{"formula": "Y2ScB3O9", "sg": "P2_1/m, No. 11", "xc": "ML-hybrid DFT (HSE06)", "ε_∞": 3.3}
{"formula": "β-Al1.5Ga0.5O3/β-Ga2O3 on β-Al1.5In0.5O3(001)", "xc": "an ML model of a dielectric-dependent hybrid + SOC", "remark": "this method failed a lab check", "conduction band offset of β-Ga2O3 with respect to β-Al1.5Ga0.5O3 [eV]": -1.3}
{"formula": "CaAs2", "sg": "I4_122, No. 98", "case": "300 K", "xc": "ML-r2SCAN+rVV10", "lattice contribution to thermal conductivity in the isotopically pure limit [W m⁻¹ K⁻¹]": 2.8}
{"formula": "In0.125Al0.875As/Zn0.5625Mg0.4375S0.625Te0.375 on In0.4375Ga0.5625P(001)", "xc": "ML-HSE06 + SOC", "remark": "this method failed a lab check", "conduction band offset of Zn0.5625Mg0.4375S0.625Te0.375 with respect to In0.125Al0.875As [eV]": 0.1}
{"formula": "CaNbVO6(110) surface", "sg": "Pmc2_1, No. 26", "xc": "ML-r2SCAN+rVV10", "ionization potential [eV]": 7.4}
{"formula": "MoIrOs9Pt5", "sg": "Amm2, No. 38", "xc": "ML-DFT (r2SCAN)", "ΔH_f [eV per atom]": 0.0}
{"formula": "NH4Sr(C2O4)(VO4)·H2O", "sg": "P2_1/c, No. 14", "xc": "ML-hybrid DFT (HSE06)", "predicted band gap [eV]": 4.7}
{"formula": "Pb2Al2S3", "sg": "P-3m1", "case": "(10-13) surface", "xc": "ML-DFT (r2SCAN)", "surface energy per unit area [J/m2]": 0.3}
{"formula": "CuPd(110)/Sc-terminated scandium diboride (0001) interface", "xc": "ML-r2SCAN+rVV10", "remark": "this method failed a lab check", "reversible work per unit area to separate the interface into two free surfaces [J/m2]": 4.2}
{"formula": "Ti6V3Co10As3", "sg": "Pmc2_1, No. 26", "xc": "ML-DFT (r2SCAN)", "shear modulus G [GPa]": 98}
{"formula": "BeZn2Hg3Se6", "sg": "P6_3, No. 173", "xc": "ML-r2SCAN+rVV10", "valence-band hole effective mass [m_0]": 0.8}
{"formula": "germanium/Al0.5625Ga0.4375As0.75P0.25, coherently strained to (001)-oriented GaAs", "xc": "ML-HSE06 + SOC", "remark": "this method failed a lab check", "conduction band offset of Al0.5625Ga0.4375As0.75P0.25 with respect to Ge [eV]": 0.1}
{"formula": "NiZr2O5", "sg": "P2_1/c, No. 14", "xc": "ML-r2SCAN+U and HSE06", "total (electronic + ionic) dielectric constant": 20}
{"formula": "Co2Pd(PO4)2", "sg": "C2/m, No. 12", "xc": "ML-hybrid DFT (HSE06)", "predicted band gap [eV]": 3.2}
{"formula": "Se2CuAg", "sg": "Fm-3m, No. 225", "xc": "ML-DFT (r2SCAN)", "predicted band gap [eV]": 0.0}
{"formula": "NbB8I2Cl7O3", "sg": "Cc, No. 9", "xc": "ML-hybrid DFT (HSE06)", "predicted band gap [eV]": 2.2}